Throughout this document, values are a machine-learned model's estimates of what the named functional would produce, not calculations or measurements. Some random noise has been added.

For an interstitial Ti atom at the interface of HfSi (FeB type) on SiGe (110) (remark: an idealized interface), the surrogate r2SCAN meta-GGA bulk-to-interface transfer energy (dopant energy at the best interface site minus that in the semiconductor) is -2.05 eV.
Checked the surrogate r2SCAN meta-GGA segregation energy (final minus initial energy as the dopant leaves the semiconductor interior for the best interface site) for one Cr atom in an interstitial position at the interface of V2C (relaxed from COD 1533881) on Si (100) (remark: an idealized interface) and got about -2.7 eV.
The dopant segregation energy (best interface site relative to the semiconductor interior, negative if the interface is preferred) for an extra Li atom between lattice sites at the SiGe3 (001) face beneath a layer of Dy0.6Hf0.4O1.7 (remark: an idealized interface; a learned potential made the glass), according to surrogate r2SCAN meta-GGA, is -2.7 eV.
In the surrogate r2SCAN meta-GGA description of a single Na interstitial at the interface of SiGe (100) with an overlayer of NiSb (remark: an idealized interface), the energy of segregation (dopant at the optimal interface site minus dopant in the semiconductor) is -2.2 eV.
Q: What is the surrogate HSE06 hybrid DFT E$_{b}$ (neutral pair from neutral constituents, positive means attraction) for C$_\text{Se}$–Cl$_\text{Se}$ in 2H-Se$_{2}$W? A: 1.01 eV.
Note on the Au (111)/Ta3N5 (011) (pseudobrookite structure) stack with 0.93 ML of F between the layers (remark: not checked against measurements): work of separation with surrogate r2SCAN meta-GGA is 0.39 J/m2.
The surrogate HSE06 hybrid DFT data give the binding energy Eb (> 0 is attractive) for neutral defects for Zr on Si's site next to interstitial Pd in zinc-blende SiGe (F-43m, an ordered alloy) as 1.82 eV.
